Surrogate-model predictions

ML-estimated hybrid DFT (HSE06) predicts that the Zr-Ni pair (Zr_W–Ni_i) in 2H-WSe2 has a binding energy E_b for neutral defects (isolated defects minus complex) of 1.48 eV.
ML-estimated hybrid DFT (HSE06) predicts that the Ti-Y pair (Ti_B–Y_B) in hexagonal BN has a binding energy E_b for (Ti_B–Y_B)⁻ formed from Ti_B⁻ + Y_B⁰ (isolated defects minus complex) of 0.97 eV.
ML-predicted hybrid DFT (HSE06) predicts that the Fe-Mn pair (Fe_i–Mn_i) in alpha-GaN has a binding energy E_b for Fermi level in the middle of the gap (isolated defects minus complex) of 0.11 eV.
estimated hybrid DFT (HSE06) predicts that the Ag-F pair (Ag_Sn–F_i) in rutile SnO2 has a binding energy E_b for (Ag_Sn–F_i)⁰ formed from Ag_Sn⁰ + F_i⁰ (isolated defects minus complex) of 0.86 eV.
estimated hybrid DFT (HSE06) predicts that Be on Si's site next to C on O's site in α-quartz SiO2 in P3221 has a binding energy E_b for neutral defects (isolated defects minus complex) of 5.38 eV.
surrogate hybrid DFT (HSE06) gives the As-Si pair (As_O–Si_Ga) in beta-Ga2O3 a binding energy E_b for neutral defects (isolated defects minus complex) of 1.99 eV.
estimated hybrid DFT (HSE06) gives the Te-Li pair (Te_O–Li_i) in monoclinic HfO2 a binding energy E_b for Fermi level at the conduction band minimum (isolated defects minus complex) of 0.47 eV.
estimated hybrid DFT (HSE06) predicts that the In-Mo pair (In_Zn–Mo_Zn) in B4 ZnO has a binding energy E_b for (In_Zn–Mo_Zn)⁴⁺ formed from In_Zn⁺ + Mo_Zn³⁺ (isolated defects minus complex) of -1.38 eV.
surrogate hybrid DFT (HSE06) gives the Si-Ta pair (Si_O–Ta_Zr) in ordered Hf0.5Zr0.5O2 in Pc, No. 7 (ordered alloy structure) a binding energy E_b for (Si_O–Ta_Zr)⁺ formed from Si_O⁰ + Ta_Zr⁺ (isolated defects minus complex) of 0.69 eV.
estimated hybrid DFT (HSE06) gives the C-W pair (C_O–W_La) in hexagonal La2O3 in P-3m1, No. 164 a binding energy E_b for Fermi level in the middle of the gap (isolated defects minus complex) of 1.06 eV.
ML-predicted hybrid DFT (HSE06) gives C on O's site next to interstitial N in bixbyite In2O3 in Ia-3 a binding energy E_b for (C_O–N_i)⁵⁺ formed from C_O⁴⁺ + N_i⁺ (isolated defects minus complex) of 2.17 eV.
ML-predicted hybrid DFT (HSE06) gives the Cu-Sr pair (Cu_Zr–Sr_Zr) in monoclinic ZrO2 a binding energy E_b for (Cu_Zr–Sr_Zr)⁴⁻ formed from Cu_Zr²⁻ + Sr_Zr²⁻ (isolated defects minus complex) of -0.13 eV.